monoclinic C10H24S2NiO6 (C2) / ML-r²SCAN+rVV10 / hole effective mass m_p* 13.7 mₑ
Sr2GaO3Cl (P4/nmm) / ML-r²SCAN / hole effective mass m_p* 1.25 mₑ
tetragonal ordered Na2BeSi0.6Ge0.4Te4 (I-4) / ML-r²SCAN+rVV10 / hole effective mass m_p* 0.98 mₑ
antiperovskite Sr3PN (Pm-3m) / ML-r²SCAN / hole effective mass m_p* 0.52 mₑ
monoclinic ordered CaSnTe1.75S0.25 (C2) / ML-r²SCAN+rVV10 / hole effective mass m_p* 0.268 mₑ
monoclinic PH4Lu(SO4)2·H2O (P2_1/c) / ML-r²SCAN / hole effective mass m_p* 11.6 mₑ
Tm2SiO5 (P-1) / ML-r²SCAN / hole effective mass m_p* 3.8 mₑ
monoclinic MnGeOSe (P2_1/c) / ML-r²SCAN / hole effective mass m_p* 1.24 mₑ
monoclinic BiInTeS2 (P2_1/m) / ML-r²SCAN+rVV10 / hole effective mass m_p* 0.80 mₑ
Ca2AgSbO6 (P21/m) / ML-r²SCAN / hole effective mass m_p* 2.90 mₑ
triclinic ordered Ba2Na2Se1.5S3.5 (P-1) / ML-r²SCAN+rVV10 / hole effective mass m_p* 1.93 mₑ
monoclinic NaGeSbO5 (C2/c) / ML-r²SCAN / hole effective mass m_p* 3.6 mₑ